Source of all values: a machine-learned model estimating the named method's output, not calculations or measurements. Some random noise has been added.

For a system consisting of the zirconium-molybdenum pair (Zr_i–Mo_i) in elemental silicon, the ML-predicted hybrid DFT (HSE06) binding energy (isolated defects minus complex) for neutral pair from neutral constituents is about 0.94 eV.
The relaxed adhesion energy (work per area to split the interface, minimized over which surface keeps the impurity) for NbB (010) coated with Mo (110), with boron at 2.4 atoms per nm² at the boundary (remark: not checked against measurements), according to ML-predicted DFT (r2SCAN), is 4.3 J/m^2.
Question: For W on Be's site next to interstitial Cr in wurtzite BeO (P63mc), what is the binding energy E_b (positive if bound) for neutral defects in ML-predicted hybrid DFT (HSE06)? Answer: 1.1 eV.
Based on ML-predicted DFT (r2SCAN), the best-site segregation energy (interface minus semiconductor interior) for the nitrogen-on-Si substitution located at the SiGe (001)/MnSi boundary (remark: an idealized interface) is estimated at -2.7 eV.
